Estimates for ideal, clean interfaces

[ML-predicted r2SCAN+rVV10] tetragonal iron platinum (001)/trigonal CaCd2As2(10-11) stack (remark: this method failed a lab check: work of separation): work of separation = 2.58 J/m2
[ML-predicted r2SCAN+rVV10] cubic Nb3Pt(111)/A15 Nb3Au(111) stack: work of separation = 5.08 J/m2
[ML-predicted r2SCAN+rVV10] orthorhombic dicobalt silicide (001)/rhombohedral antimony(0001) stack: work of separation = 1.79 J/m2
[ML-predicted r2SCAN+rVV10] bcc sodium(110)/B2 PrMg(100) stack: work of separation = 0.66 J/m2
[ML-predicted r2SCAN+rVV10] orthorhombic indium vanadate (010)/trigonal magnesium bromide (0001) stack: work of separation = 0.17 J/m2
[ML-predicted r2SCAN+rVV10] monoclinic niobium diarsenide (001)/cubic calcium(111) stack: work of separation = 2.97 J/m2
[ML-predicted r2SCAN+rVV10] orthorhombic LaRh(010)/face-centered cubic nickel(111) stack: work of separation = 2.92 J/m2
[ML-predicted r2SCAN+rVV10] bcc molybdenum(110)/zinc-blende beryllium telluride (111)B stack (remark: this method failed a lab check: work of separation): work of separation = 1.84 J/m2